| Formula | Method | Remark | Mass density [g/cm3] |
|---|---|---|---|
| melt-quenched amorphous (La₂O₃)₀.₃₂₅(TiO₂)₀.₅₇(GeO₂)₀.₁₀₆ | ML-r2SCAN+rVV10 | a learned potential made the glass | 5.26 |
| amorphous Ge35Sb24Se41 | ML-r2SCAN+rVV10 | a learned potential made the glass | 5.13 |
| melt-quenched amorphous Al₂₈Ge₂₇Se₄₅ (at.%) | ML-r2SCAN+rVV10 | a learned potential made the glass | 4.21 |
| melt-quenched amorphous Al₀.₇₄Si₀.₂₆O₀.₆₅₂N₀.₆₅₂ | ML-r2SCAN+rVV10 | a learned potential made the glass | 3.06 |
| melt-quenched amorphous In₁₁Sb₁₇Te₅Se₆₇ (at.%) | ML-r2SCAN+rVV10 | a learned potential made the glass | 5.14 |
| melt-quenched amorphous Ga₉Si₁₃Te₅₃Se₂₅ (at.%) | ML-r2SCAN+rVV10 | a learned potential made the glass | 4.79 |
| melt-quenched amorphous Si₀.₉₂B₀.₀₈O₀.₉₈N₀.₆₅₃ | ML-r2SCAN+rVV10 | a learned potential made the glass | 2.55 |
| melt-quenched amorphous (SiO₂)₀.₇₉₄(GeO₂)₀.₁₄₈(B₂O₃)₀.₀₅₈ | ML-r2SCAN+rVV10 | a learned potential made the glass | 2.39 |
| amorphous Si65Al24Zr11 oxide | ML-r2SCAN+rVV10 | a learned potential made the glass | 2.66 |
| amorphous Ge54Co46 oxide | ML-r2SCAN+rVV10 | a learned potential made the glass | 4.45 |
| melt-quenched amorphous Bi₂₅Ge₄₅Se₃₀ (at.%) | ML-r2SCAN+rVV10 | a learned potential made the glass | 5.84 |
| amorphous Nb74Ta26 oxide | ML-r2SCAN+rVV10 | a learned potential made the glass | 4.92 |
| melt-quenched amorphous Ge₃₂Si₄Sb₃₁Te₃₃ (at.%) | ML-r2SCAN+rVV10 | a learned potential made the glass | 5.60 |
| a-Fe₃₆Ca₂₆W₂₀Co₁₈ (at.%) | ML-r²SCAN | a learned potential made the glass | 6.93 |
| melt-quenched amorphous (Al₂O₃)₀.₆₂₆(HfO₂)₀.₃₇₄ | ML-r2SCAN+rVV10 | a learned potential made the glass | 5.03 |
| a-Fe₄₀Co₃₈Ta₁₈B₄ (at.%) | ML-r²SCAN | a learned potential made the glass | 10.48 |
| melt-quenched amorphous Hf₀.₄₅Zr₀.₄₁Al₀.₁₄O₁.₇₀₇N₀.₁₄₈ | ML-r2SCAN+rVV10 | a learned potential made the glass | 7.19 |
| melt-quenched amorphous (ZrO₂)₀.₅₆₂(GeO₂)₀.₃₅₇(Bi₂O₃)₀.₀₈₁ | ML-r2SCAN+rVV10 | a learned potential made the glass | 5.56 |
| melt-quenched amorphous Si₀.₄₃Hf₀.₄₂Y₀.₁₅O₁.₅₂₂N₀.₂₆₉ | ML-r2SCAN+rVV10 | a learned potential made the glass | 5.93 |
| a-Fe₅₁Nb₁₈Co₆P₂₅ (at.%) | ML-r²SCAN | a learned potential made the glass | 7.30 |
| melt-quenched amorphous Al₀.₆₅Sr₀.₂Bi₀.₁₅O₁.₂₉₈N₀.₀₆₈ | ML-r2SCAN+rVV10 | a learned potential made the glass | 4.39 |
| amorphous Si51Te30Al19 oxide | ML-r2SCAN+rVV10 | a learned potential made the glass | 3.43 |
| melt-quenched amorphous (SiO₂)₀.₅₁₁(MgO)₀.₃₅₂(Al₂O₃)₀.₁₃₆ | ML-r2SCAN+rVV10 | a learned potential made the glass | 2.73 |
| melt-quenched amorphous Ta₀.₈₁La₀.₁₉O₁.₁₃₁N₀.₇₈₆ | ML-r2SCAN+rVV10 | a learned potential made the glass | 8.32 |
| melt-quenched amorphous Si₀.₇₈Al₀.₁₇Ca₀.₀₅O₀.₆₀₇N₀.₈₃₉ | ML-r2SCAN+rVV10 | a learned potential made the glass | 2.88 |
| amorphous Si73P14Al13 oxide | ML-r2SCAN+rVV10 | a learned potential made the glass | 2.28 |
| melt-quenched amorphous (Al₂O₃)₀.₃₂₁(Y₂O₃)₀.₁₇₂(SiO₂)₀.₂₉₉(HfO₂)₀.₂₀₉ | ML-r2SCAN+rVV10 | a learned potential made the glass | 4.53 |
| melt-quenched amorphous (HfO₂)₀.₄₆₁(ZrO₂)₀.₃₅₆(TeO₂)₀.₁₃₆(Nb₂O₅)₀.₀₄₇ | ML-r2SCAN+rVV10 | a learned potential made the glass | 7.04 |
| melt-quenched amorphous Hf₀.₆₈Ti₀.₂₂Al₀.₁O₀.₆₈₈N₀.₈₄₁ | ML-r2SCAN+rVV10 | a learned potential made the glass | 8.41 |
| melt-quenched amorphous (SnO₂)₀.₅₈₂(Al₂O₃)₀.₁₇₇(In₂O₃)₀.₁₄₂(Ga₂O₃)₀.₀₉₉ | ML-r2SCAN+rVV10 | a learned potential made the glass | 5.82 |
| amorphous Zr42Cu58 | ML-r²SCAN | a learned potential made the glass | 7.58 |
| melt-quenched amorphous (TiO₂)₀.₅₂₉(La₂O₃)₀.₁₈₄(Ta₂O₅)₀.₁₆₂(Sc₂O₃)₀.₁₂₅ | ML-r2SCAN+rVV10 | a learned potential made the glass | 5.71 |